ML estimates (not calculations)

amorphous Si–P–Ge–O (20.9 at.% Si, 7.1 at.% P, 4.2 at.% Ge and 67.8 at.% O) | ML-r²SCAN (remark: a learned potential made the glass) | static relative permittivity 4.28
amorphous Zr–W–O (14.3 at.% Zr, 14.3 at.% W and 71.4 at.% O) | ML-r²SCAN (remark: a learned potential made the glass) | static relative permittivity 14.4
amorphous Si–Zr–Al–B–O (21.6 at.% Si, 6.5 at.% Zr, 4.1 at.% Al, 2.1 at.% B and 65.6 at.% O) | ML-r²SCAN (remark: a learned potential made the glass) | static relative permittivity 5.94
amorphous GeSe (atomic ratio Ge:Se = 35:65) | ML-r²SCAN (remark: a learned potential made the glass) | static relative permittivity 9.1